TiB on top of GaN(0001) was studied in ML-r2SCAN meta-GGA, where its interface energy per unit area equals -0.36 J/m^2.